Machine-learning estimates, not calculations

| Crystal | Space group | Case | Method | Remark | Result |
|---|---|---|---|---|---|
| wurtzite ZnO | P63mc | Cl on O's site next to interstitial Cl | surrogate HSE06 | - | Eb for (Cl_O–Cl_i)^2+ formed from Cl_O^+ + Cl_i^+ (energy released on pairing) -0.62 eV |
| 4H-silicon carbide | P63mc, #186 | complex formed by an Al substitutional on Si and an interstitial Fe atom (Al_Si–Fe_i) | ML-estimated HSE06 | shallow levels aren't counted | (0/-) CTL below the CBM 0.42 eV |
| beta-silicon nitride | P63/m, #176 | complex formed by a Si-on-N antisite and a Ta substitutional on Si (Si_N–Ta_Si) | estimated HSE06 | - | Eb for (Si_N–Ta_Si)^4+ formed from Si_N^2+ + Ta_Si^+ + h⁺ (energy released on pairing) 1.02 eV |
| zinc selenide (ZnSe) | - | complex formed by a Ta substitutional on Zn and an interstitial Cu atom (Ta_Zn–Cu_i) | surrogate HSE06 | shallow levels aren't counted | (+/0) CTL above the VBM 1.8 eV |
| Ge | Fd-3m | Co migration by the interstitial mechanism, diamond-cubic, charge 0 | surrogate HSE06 | - | migration barrier 0.13 eV |
| silicon (Si) | - | complex formed by substitutional Sb and an interstitial Fe atom (Sb_Si–Fe_i) | ML-predicted HSE06 | - | Eb for neutral pair from neutral constituents (energy released on pairing) 0 eV |
| wurtzite GaN | P63mc | Lu on Ga's site next to a vacancy of Ga | ML-predicted HSE06 | shallow levels aren't counted | (-/2-) CTL above the VBM 1.82 eV |
| baddeleyite-type hafnium oxide | - | complex formed by a Hf-site vacancy and an interstitial Fe atom (V_Hf–Fe_i) | ML-estimated HSE06 | - | Eb for n-type limit, EF = Ec (energy released on pairing) 1.17 eV |
| α-quartz silica | P3221, #154 | complex formed by a Ba substitutional on Si and a Ge substitutional on Si (Ba_Si–Ge_Si) | ML-estimated HSE06 | - | Eb for (Ba_Si–Ge_Si)^2- formed from Ba_Si^2- + Ge_Si^0 (energy released on pairing) 0.09 eV |
| α-alumina | R-3c, #167 | complex formed by a Li substitutional on Al and an interstitial Co atom (Li_Al–Co_i) | ML-predicted HSE06 | - | Eb for (Li_Al–Co_i)^2- formed from Li_Al^2- + Co_i^0 (energy released on pairing) 0.52 eV |
| HfSiO4 | I41/amd | Be on Si's site next to W on Hf's site | surrogate HSE06 | - | Eb for neutral pair from neutral constituents (energy released on pairing) 5.57 eV |
| gallium arsenide (GaAs) | - | complex formed by a Ba substitutional on Ga and a C substitutional on As (Ba_Ga–C_As) | surrogate HSE06 | - | Eb for (Ba_Ga–C_As)^0 formed from Ba_Ga^+ + C_As^- (energy released on pairing) 0.82 eV |
| IGZO (InGaZnO4) | P2/m, #10 | complex formed by a Be substitutional on Ga and a Sn substitutional on In (Be_Ga–Sn_In), an ordered alloy | estimated HSE06 | shallow levels aren't counted | (+/0) CTL above the VBM 0.45 eV |
| bixbyite indium oxide | - | complex formed by a P substitutional on In and an interstitial Cu atom (P_In–Cu_i) | estimated HSE06 | shallow levels aren't counted | (3+/+) CTL above the VBM 1.92 eV |
| WC-type tantalum nitride | P-6m2, #187 | diffusion of the F_Ta-V_Ta complex | estimated r²SCAN | - | migration barrier 3.97 eV |
| 2H-tungsten diselenide | P63/mmc, #194 | complex formed by an Ag substitutional on W and a Ga substitutional on Se (Ag_W–Ga_Se) | ML-estimated HSE06 | - | Eb for (Ag_W–Ga_Se)^+ formed from Ag_W^0 + Ga_Se^+ (energy released on pairing) 1.09 eV |